Approximate values from a learned model for known or invented materials:

Calculations on Au₂Ru₈Ga₂Sc₆Ac₃ (space group Pmm2, #25) with ML-r2SCAN yield a daylight transmission at 10 nm thickness of 22.9 %.

Calculations on Zr₆Hf₉Ba₃C₂N₅O₁₂ (space group Pm, #6) with ML-r2SCAN yield a daylight transmission at 10 nm thickness of 47.4 %.